Output of a DFT surrogate for possibly hypothetical materials:

| Crystal | Space group | System | Functional | Remark | Result |
|---|---|---|---|---|---|
| cubic PbSe | Fm-3m, #225 | Te in an interstitial position | an ML model of the study of a defect (r²SCAN+rVV10, against HSE06's band edges) | further charges may be stable | defect's formation energy in mid-gap, under the growth that favours it 2.3 eV |
| amorphous Si65B13N16O6 (mass density 2.135 g cm⁻³) | - | - | ML-r²SCAN+rVV10 | a learned potential made the glass | formation energy -0.3 eV/atom |
| ML SnSe2/Al(100) interface | - | - | ML-r²SCAN+rVV10 | - | unrelaxed work of separation 5.9 J/m² |
| (001) monoclinic LaNbSn2 surface | C2/m, #12 | - | ML-r²SCAN | - | work function 3.5 eV |